A fitted model's guesses for known or invented materials (not calculations).

Compound, Space group, Theory, Remark, Predicted band gap [eV]
Sc₆Mn₃Fe₉Co₃Ru, "Cmm2, orthorhombic", ML-r2SCAN, -, 0.0
Ca6Ti6Al3In6Au4, P3m1, ML-r2SCAN, -, 0.0
CsTaBr₆, "P-62m, hexagonal", ML-r2SCAN+rVV10, -, 2.1
Zn2Ca3, R-3c, ML-r2SCAN, -, 0.0
Ca₃Bi₄, "Cmcm, orthorhombic", ML-r2SCAN, -, 0.0
Tm₂Pd₂In, "P4/mbm, tetragonal", ML-r2SCAN, 4f levels left out, 0.0
NaCu₈MoO₁₁, "R3m, rhombohedral", ML-r2SCAN, -, 0.0
TlCu2B6S3O9, Pnc2, ML-TASK, -, 0.5
Zr₂Zn₁₆In, "R3m, rhombohedral", ML-r2SCAN, -, 0.0
LaSrPtGeSi₂, "Fmmm, orthorhombic", ML-r2SCAN, -, 0.0
ZnOs₂Pt₆, "Fmmm, orthorhombic", ML-r2SCAN, -, 0.0
Ba₂TaN₃, "Cmce, orthorhombic", ML-r2SCAN, -, 2.3